According to ML-r2SCAN meta-GGA, monoclinic CeCuSe₂ [P2₁/c, no. 14] (temperature: 300) has a r2SCAN-BTE orientationally averaged lattice thermal conductivity at 300 K in the isotopically pure limit of 1.0 W/(m·K).

At the ML-r2SCAN meta-GGA level, cubic dibarium silicide (Ba₂Si) [Fm3̄m, no. 225] (temperature: 300) shows a r2SCAN-BTE orientationally averaged lattice thermal conductivity at 300 K in the isotopically pure limit of 3 W/(m·K).

At the ML-r2SCAN meta-GGA level, orthorhombic SrAs₂CO₈ [Cmce, no. 64] (absolute temperature 300 K) shows a lattice thermal conductivity κl in the absence of isotopic disorder of 2.4 W/(m·K).

At the ML-r2SCAN meta-GGA level, tetragonal CeScO₂Se [P4mm, no. 99] (absolute temperature 300 K) shows a lattice thermal conductivity κl in the absence of isotopic disorder of 8 W/(m·K).

At the ML-r2SCAN meta-GGA level, cubic YIn₃O₆ [Ia3̄, no. 206] shows a r2SCAN-BTE orientationally averaged lattice thermal conductivity at 300 K in the isotopically pure limit of 11 W/(m·K).

According to ML-r2SCAN meta-GGA, orthorhombic sodium beryllium phosphate (NaBePO₄) [Pna2₁, no. 33] (absolute temperature 300 K) has a lattice thermal conductivity κl in the absence of isotopic disorder of 4 W/(m·K).

According to ML-r2SCAN+rVV10, Rb2AgNbSe4 [Fddd] (temperature: 300) has a r2SCAN-BTE orientationally averaged lattice thermal conductivity at 300 K in the isotopically pure limit of 0.4 W/(m·K).

According to ML-r2SCAN meta-GGA, triclinic Na₂Be(CrO₄)₂·2H₂O [P1̄, no. 2] (absolute temperature 300 K) has a lattice thermal conductivity κl in the absence of isotopic disorder of 1.8 W/(m·K).

At the ML-r2SCAN+rVV10 level, Ca2CoIrO6 [P21/c] shows a r2SCAN-BTE orientationally averaged lattice thermal conductivity at 300 K in the isotopically pure limit of 6 W/(m·K).

At the ML-r2SCAN meta-GGA level, monoclinic SrCaZr₇O₁₆ [P2/m, no. 10] shows a r2SCAN-BTE orientationally averaged lattice thermal conductivity at 300 K in the isotopically pure limit of 4 W/(m·K).

According to ML-r2SCAN+U, rhombohedral ScVO₃ [R3̄, no. 148] (absolute temperature 300 K) has a lattice thermal conductivity κl in the absence of isotopic disorder of 14 W/(m·K).

At the ML-r2SCAN meta-GGA level, monoclinic Sr₄CaZr₃Al₂O₁₄ [C2/m, no. 12] shows a r2SCAN-BTE orientationally averaged lattice thermal conductivity at 300 K in the isotopically pure limit of 2.9 W/(m·K).

According to ML-r2SCAN meta-GGA, NaLa3In2Se8 [I-42d] (at 300 K) has a lattice thermal conductivity κl in the absence of isotopic disorder of 0.6 W/(m·K).

According to ML-r2SCAN+rVV10, orthorhombic CaZnSe₂ [Pmn2₁, no. 31] (absolute temperature 300 K) has a lattice thermal conductivity κl in the absence of isotopic disorder of 3.0 W/(m·K).

According to ML-r2SCAN+U, orthorhombic TiO(SO₃) [C222, no. 21] (absolute temperature 300 K) has a lattice thermal conductivity κl in the absence of isotopic disorder of 5 W/(m·K).

At the ML-r2SCAN+rVV10 level, Li2ZnSbP [R-3m] shows a r2SCAN-BTE orientationally averaged lattice thermal conductivity at 300 K in the isotopically pure limit of 2.5 W/(m·K).

According to ML-r2SCAN meta-GGA, Sc2SeO6 [P321] (at 300 K) has a lattice thermal conductivity κl in the absence of isotopic disorder of 6 W/(m·K).

At the ML-r2SCAN+rVV10 level, triclinic Y₇Cu₃Te₁₂ [P1, no. 1] (temperature: 300) shows a r2SCAN-BTE orientationally averaged lattice thermal conductivity at 300 K in the isotopically pure limit of 1.6 W/(m·K).

According to ML-r2SCAN meta-GGA, V4GeMoO13 [I41/a] (at 300 K) has a lattice thermal conductivity κl in the absence of isotopic disorder of 5 W/(m·K).

At the ML-r2SCAN meta-GGA level, cubic La₃Fe₂Ga₃O₁₂ [Ia3̄d, no. 230] (absolute temperature 300 K) shows a lattice thermal conductivity κl in the absence of isotopic disorder of 7 W/(m·K).

At the ML-r2SCAN+rVV10 level, monoclinic ordered In₀.₂Ga₀.₈As [P2₁, no. 4] shows a r2SCAN-BTE orientationally averaged lattice thermal conductivity at 300 K in the isotopically pure limit of 19 W/(m·K).

At the ML-r2SCAN+U level, GdPr(PO4)2 [C2] (at 300 K) shows a lattice thermal conductivity κl in the absence of isotopic disorder of 4 W/(m·K).

According to ML-r2SCAN+U, Sm2VO5 [Pnma] (at 300 K) has a lattice thermal conductivity κl in the absence of isotopic disorder of 6 W/(m·K).

At the ML-r2SCAN meta-GGA level, orthorhombic Na₂PdO₂ [Immm, no. 71] (absolute temperature 300 K) shows a lattice thermal conductivity κl in the absence of isotopic disorder of 18 W/(m·K).